Approximate values: calculated results with some random noise added.

Checked the approximate DFT (r2SCAN) lowest calculated energy vs. the NN pair (charge +2, separation 4.4 Å) for a pair made of a vanadium-for-Si substitution and a P-for-C substitution in 4H-SiC and got about 0.59 eV.
[approximate DFT (r2SCAN)] The lowest calculated energy vs. the NN pair (charge 0, separation 5.67 Å) for a pair made of a Sn-for-Ga substitution and a Mg-for-Ga substitution (SnGa–MgGa) in zincblende GaAs (F-43m, no. 216) is about 0.39 eV.
The approximate DFT (r2SCAN) value of the lowest calculated energy vs. the NN pair (charge -1, separation 5.23 Å) for a pair made of a N-for-O substitution and an Al-for-Y substitution (NO–AlY) in cubic Y2O3 (Ia-3, no. 206) is about 0.26 eV.
The entry for C on Si's site next to Sn on Si's site in diamond cubic Si (Fd-3m) records the approximate DFT (r2SCAN) lowest calculated energy vs. the NN pair (charge 0, separation 4.52 Å) as 0.31 eV.
In this work, the lowest calculated energy vs. the NN pair (charge 0, separation 4.34 Å) for a pair made of a Zr-for-In substitution and a N-for-O substitution (ZrIn–NO) in bixbyite In2O3 at the approximate DFT (r2SCAN) level is 0.1 eV.
We report the approximate DFT (r2SCAN) lowest calculated energy vs. the NN pair (charge +3, separation 5.39 Å) for a pair made of an O vacancy and a Zr-for-La substitution (VO–ZrLa) in A-La2O3 as about 0.71 eV.
Result for a pair made of a Zn-for-Ga substitution and a F-for-O substitution (ZnGa–FO) in beta-Ga2O3, approximate DFT (r2SCAN) level, lowest calculated energy vs. the NN pair (charge 0, separation 3.3 Å): about 0.49 eV.
Evaluating the lowest calculated energy vs. the NN pair (charge +1, separation 4.81 Å) for a pair made of an O vacancy and a Ga-for-Zr substitution (VO–GaZr) in m-ZrO2 with approximate DFT (r2SCAN) gives 0.73 eV.
For reference, the approximate DFT (r2SCAN) lowest calculated energy vs. the NN pair (charge +3, separation 5.08 Å) for a pair made of a Mo-for-In substitution and an Al-for-In substitution (MoIn–AlIn) in bixbyite In2O3 (Ia-3, no. 206) is about 0.23 eV.
According to approximate DFT (r2SCAN), the lowest calculated energy vs. the NN pair (charge -3, separation 4.22 Å) for Mg on Hf's site next to N on O's site in HfO2 (Pca21) equals about -0.25 eV.
Method: approximate DFT (r2SCAN); property: lowest calculated energy vs. the NN pair (charge -2, separation 4.5 Å); structure: a pair made of a Cd-for-Ga substitution and a Cd-for-Ga substitution (CdGa–CdGa) in wurtzite GaN (P6_3mc, no. 186); value: -0.31 eV.
At the approximate DFT (r2SCAN) level, the lowest calculated energy vs. the NN pair (charge 0, separation 4.5 Å) for a pair made of a B-for-Ga substitution and an Al-for-Ga substitution (BGa–AlGa) in wurtzite GaN is 0.3 eV.
The approximate DFT (r2SCAN) functional places the lowest calculated energy vs. the NN pair (charge -4, separation 5.36 Å) for a pair made of a La vacancy and a Sr-for-La substitution (VLa–SrLa) in rhombohedral perovskite LaAlO3 at about -0.2 eV.
The value we adopt for the approximate DFT (r2SCAN) lowest calculated energy vs. the NN pair (charge +1, separation 4.91 Å) of a pair made of a Hf-for-Zr substitution and a F-for-O substitution (HfZr–FO) in monoclinic ZrO2 (P2_1/c, no. 14) is -0.08 eV.
If approximate DFT (r2SCAN) is used for a pair made of a Mo-for-W substitution and a Cl-for-Se substitution (MoW–ClSe) in 2H-WSe2 (P6_3/mmc, no. 194), the resulting lowest calculated energy vs. the NN pair (charge +1, separation 5.28 Å) is 0.07 eV.
We report the approximate DFT (r2SCAN) lowest calculated energy vs. the NN pair (charge +1, separation 3.73 Å) for a pair made of an O vacancy and a La-for-Hf substitution (VO–LaHf) in monoclinic HfO2 (P2_1/c, no. 14) as about 1.2 eV.
The predicted lowest calculated energy vs. the NN pair (charge +2, separation 4.5 Å) for a pair made of a P-for-N substitution and a F-for-N substitution (PN–FN) in wurtzite GaN, using approximate DFT (r2SCAN), is -0.02 eV.
In this work, the lowest calculated energy vs. the NN pair (charge +2, separation 4.49 Å) for F on O's site next to Hf on Y's site in cubic Y2O3 (Ia-3) at the approximate DFT (r2SCAN) level is -0.1 eV.
